Machine-learning estimates, not calculations

[ML-estimated r2SCAN+rVV10] Pt2B(0001) [P6_3/mmc] on an AlN(10-10) [P6_3mc] substrate (remark: this method failed a lab check: work of separation): work of separation = 2.6 J/m2
[ML-estimated r2SCAN+rVV10] MgSiN2(010) [Pna2_1] on a Ca2Ge(001) [Pnma] substrate: work of separation = 1.1 J/m2